1. rhodium(111) coating on PdCoO2(01−12): ML-r²SCAN+rVV10 (remark: this method failed a lab check) Young–Dupré contact angle 94 °
2. orthorhombic Pb3O2(SeO3) [Cmc21], at T = 300 K: ML-r2SCAN meta-GGA isochoric heat capacity Cv 2.0 MJ/(m³ K)
3. rhombohedral zinc metasilicate (ZnSiO3) [R-3c]: ML-r2SCAN meta-GGA maximum ωLO(Γ) 911 cm^-1
4. orthorhombic CaLaZnSi3 [Fmmm]: ML-r2SCAN meta-GGA C66 54 GPa
5. rhombohedral Sc6InP5Pt4S6 [R3m]: ML-r2SCAN meta-GGA average sound velocity 2.8 km/s
6. monoclinic AgBiAl4 [P21/m]: ML-r2SCAN meta-GGA root-mean-square Fermi velocity 9 ×10⁵ m/s
7. Tm4MgTi2N3 [C2/c]: ML-r2SCAN meta-GGA bulk modulus (K) 104 GPa
8. trigonal CaSnSO6 [P-31c]: ML-r2SCAN meta-GGA birefringence magnitude 0.19